Properties predicted by machine learning for known or invented materials.

Task: estimate the ML-r2SCAN result for amorphous Sn88Si12 oxide (remark: a learned potential made the glass).
Answer: static dielectric constant 14

Q: What does ML-r2SCAN give for amorphous zirconium silicon oxynitride (Zr₀.₇₃Si₀.₂₇O₁.₁₇₂N₀.₅₅₂) (remark: a learned potential made the glass)?
A: The static dielectric constant is 21.

Q: What does ML-r2SCAN give for amorphous silicon hafnium tantalum oxynitride (Si₀.₈₁Hf₀.₁₄Ta₀.₀₅O₀.₈₃N₀.₇₉₇) (remark: a learned potential made the glass)?
A: The static dielectric constant is 8.

Q: What does ML-r2SCAN give for a-La₀.₄₃Hf₀.₃₃Ti₀.₂₄O₁.₇₈ (remark: a learned potential made the glass)?
A: The static dielectric constant is 23.

Task: estimate the ML-r2SCAN result for amorphous Hf58Sr28La14 oxynitride with 8% N (remark: a learned potential made the glass).
Answer: static dielectric constant 18

Task: estimate the ML-r2SCAN result for a-SnInGaOx (Sn:In:Ga = 51:28:21) (remark: a learned potential made the glass).
Answer: static dielectric constant 15

Q: What does ML-r2SCAN give for a-Ta₀.₆₈Ge₀.₂₂Al₀.₁O₂.₂₉ (remark: a learned potential made the glass)?
A: The static dielectric constant is 14.

Task: estimate the ML-r2SCAN result for amorphous titanium silicon oxynitride (Ti₀.₅₂Si₀.₄₈O₀.₂₇N₁.₁₅₃) (remark: a learned potential made the glass).
Answer: static dielectric constant 19

Task: estimate the ML-r2SCAN result for amorphous silicon lanthanum oxynitride (Si₀.₈₄La₀.₁₆O₀.₅₄N₀.₉₂) (remark: a learned potential made the glass).
Answer: static dielectric constant 11

Q: What does ML-r2SCAN give for a-Zr₀.₆₄La₀.₃₆O₁.₈₂ (remark: a learned potential made the glass)?
A: The static dielectric constant is 25.

Q: What does ML-r2SCAN give for a-Hf₀.₈₅Zn₀.₁₅O₁.₈₅ (remark: a learned potential made the glass)?
A: The static dielectric constant is 19.

Task: estimate the ML-r2SCAN result for amorphous Nb37Fe32Si31 oxide (remark: a learned potential made the glass).
Answer: static dielectric constant 12

Task: estimate the ML-r2SCAN result for a-Al₀.₅Si₀.₂Li₀.₁₆P₀.₁₄O₁.₅₈ (remark: a learned potential made the glass).
Answer: static dielectric constant 6.2

Q: What does ML-r2SCAN give for a-W₀.₅₃Al₀.₄₇O₂.₂₉ (remark: a learned potential made the glass)?
A: The static dielectric constant is 8.

Q: What does ML-r2SCAN give for amorphous Al43Zr35Hf22 oxynitride with 17% N (remark: a learned potential made the glass)?
A: The static dielectric constant is 18.

Q: What does ML-r2SCAN give for a-In₀.₅Zn₀.₃₉Bi₀.₁₁O₁.₃ (remark: a learned potential made the glass)?
A: The static dielectric constant is 17.